Q: What does ML-r2SCAN+rVV10 give for triclinic potassium beryllium tin sulfide (K2BeSnS4) in #1?
A: The formation energy is -1.11 eV/atom.

Q: What does ML-r2SCAN+rVV10 give for rhombohedral intermetallic K3IrSn12 in #166?
A: The formation energy is -0.14 eV/atom.

Q: What does ML-r2SCAN+U give for tetragonal zinc bismuth sulfide (ZnBiS4) in #141?
A: The formation energy is -0.30 eV/atom.

Task: estimate the ML-r2SCAN+rVV10 result for PoSe in P-3.
Answer: formation energy -0.04 eV/atom